Approximate values: calculated results with some random noise added.

Using approximate r2SCAN (Ansatz, unrelaxed, k points: 2), we find that the segregation energy from the bulk for C in a void of the film (site 3, with 1 Ti and 3 Si as neighbours) at a contact of amorphous Ti0.50Si0.50 on Si, sample 1 is about -0.45 eV.
Approximate HSE06 + spin-orbit coupling puts the segregation energy from the bulk for the In-doped a-Ti0.50(Si,Ge)0.50/Si0.5Ge0.5 junction (dopant in place of Ge at film site 1, adjacent to 5 Ti and 1 Ge, sample 13) at -1.0 eV.
The segregation energy from the bulk obtained with approximate r2SCAN (VASP, relaxed) for As_Si at the a-Ti0.50Si0.50/Si contact (plane 4, site 1, 4 Si neighbours, sample 3) is about -0.3 eV.
For a system consisting of Ga for Ge in plane 1 (site 4, with 2 Ti, 1 Ge and 2 Si as neighbours) at a contact of amorphous Ti0.33(Si,Ge)0.67 on Si0.5Ge0.5, sample 4, the approximate r2SCAN (VASP, relaxed, k points: 4) segregation energy from the bulk is about -0.30 eV.
Going by approximate HSE06 (VASP, unrelaxed), the segregation energy from the bulk for the Al dopant occupying void site 2, surrounded by 1 Mo and 5 Si atoms, in the film of amorphous-Mo0.33Si0.67-on-Si contact sample 3 should be about 0.08 eV.
Property: segregation energy from the bulk; system: In_Si at the a-Ti0.50Si0.50/Si contact (plane 3, site 1, 4 Si neighbours, sample 11); approximate HSE06 + spin-orbit coupling value: about -0.70 eV.
The approximate r2SCAN (VASP, relaxed) result for the segregation energy from the bulk of substitutional Al on Si site 10 (5 Pt neighbors) in the amorphous Pt0.50Si0.50 contact film on Si (sample 3) is about -1.97 eV.
The entry for boron replacing silicon at site 3 (surrounded by 3 Co and 2 Si) in atomic plane 1 of sample 4 of an amorphous Co0.50Si0.50 contact on silicon records the approximate HSE06 (VASP, unrelaxed, k points: 2) segregation energy from the bulk as about -0.83 eV.
In the case of gallium replacing silicon at site 2 (surrounded by 2 Ge and 2 Si) in atomic layer 2 of sample 3 of an amorphous Ti0.50(Si,Ge)0.50 contact on Si0.5Ge0.5, the segregation energy from the bulk from approximate r2SCAN (VASP, relaxed) is -0.46 eV.
